ML estimates for real and hypothetical materials (not simulated directly):

ML-r2SCAN+rVV10 predicts that TlKGeSe3 in C2/m has a hole mass of 1.03 m_e. ML-r2SCAN+rVV10 predicts that amorphous Si–Nb–Hf–O (24.4 at.% Si, 5.2 at.% Nb, 2.9 at.% Hf and 67.5 at.% O) (remark: a learned potential made the glass) has a formation energy of -3.01 eV/atom. ML-DFT-r2SCAN predicts that AgNb7 in P4/mmm has a phonon-limited resistivity at 300 K of 34.0 μΩ cm. ML-HSE06+SOC predicts that the Zn0.1875Cd0.8125Se–Al0.9375Ga0.0625As heterointerface, coherently strained to (110)-oriented GaAs (remark: this method failed a lab check) has an electron barrier from the first layer into the second of 0.80 eV.